Surrogate-model predictions

{"compound": "orthorhombic NiGe(001) deposited on hexagonal NbN(10-10)", "method": "estimated r2SCAN+rVV10", "work of separation [J/m²]": 1.87}